Machine-learning estimates, not calculations

- Pm-3m NiAl(110) on P2/c MgWO4(110): surrogate r²SCAN+rVV10 (remark: this method failed a lab check: work of separation) ideal work of separation (W_sep) 1.01 J m-2
- rhombohedral LiPb(10-11)/trigonal PtS2(0001) junction: surrogate r²SCAN+rVV10 (remark: this method failed a lab check: work of separation) ideal work of separation (W_sep) 1.12 J m-2
- L12 PaIr3(100)/B1 LiF(100) junction: surrogate r²SCAN+rVV10 (remark: this method failed a lab check: work of separation) ideal work of separation (W_sep) 0.74 J m-2
- hexagonal MoN(10-10)/orthorhombic SiSe2(010) junction: surrogate r²SCAN+rVV10 (remark: this method failed a lab check: work of separation) ideal work of separation (W_sep) 0.94 J m-2
- Zn(0001)/MoO2(010) stack: surrogate r²SCAN+rVV10 (remark: this method has passed no lab check, and failed one on pairs that react) separation work 0.67 J m-2
- body-centered cubic Ta(110)/cubic MgPd(111) junction: surrogate r²SCAN+rVV10 ideal work of separation (W_sep) 3.41 J m-2
- tetragonal Sn(101)/hexagonal Y5Ge3(10-10) junction: surrogate r²SCAN+rVV10 ideal work of separation (W_sep) 2.17 J m-2
- Ni(001)/Pd2Si(11−21) stack: surrogate r²SCAN+rVV10 (remark: this method has passed no lab check, and failed one on pairs that react) separation work 4.03 J m-2
- hexagonal SrAg5(0001)/cubic BaSnO3(100) junction: surrogate r²SCAN+rVV10 (remark: this method failed a lab check: work of separation) ideal work of separation (W_sep) 1.91 J m-2
- Cu3Au-type VIr3(110)/orthorhombic Y3Ge5(010) junction: surrogate r²SCAN+rVV10 ideal work of separation (W_sep) 3.74 J m-2
- hexagonal Ru(10-10)/orthorhombic Pd3Te2(010) junction: surrogate r²SCAN+rVV10 ideal work of separation (W_sep) 3.25 J m-2
- Pm-3m TiIr3(100) on I4/mcm Ta2Si(101): surrogate r²SCAN+rVV10 ideal work of separation (W_sep) 5.59 J m-2